Crystal & Functional & Electron barrier [eV] \\
\hline
Cu(001) on LiYF$_4$(101) & ML-r²SCAN+rVV10 with HSE06 band edges & 4.0 \\
Rh(111) on PbF$_2$(110) & ML-r²SCAN+rVV10 with HSE06 band edges & 2.7 \\
Al(001) on Li3PO4(110) (lithiophosphate structure) & ML-r²SCAN+rVV10 with HSE06 band edges & 4.1 \\
Zn(0001) on Sr$_2$TiO$_4$(001) & ML-r²SCAN+rVV10 with HSE06 band edges & 0.6 \\
Pt3Sn(111) on CaTiO3(001) (orthorhombic perovskite structure) & ML-r²SCAN+rVV10 with HSE06 band edges & 0.6 \\
V(110) on NaF(110) & ML-r²SCAN+rVV10 with HSE06 band edges & 1.8 \\
Au(001) on SrMoO$_4$(001) & ML-r²SCAN+rVV10 with HSE06 band edges & 1.5 \\
Ta(110) on ZnO(10$\bar{1}$0) & ML-r²SCAN+rVV10 with HSE06 band edges & -0.3 \\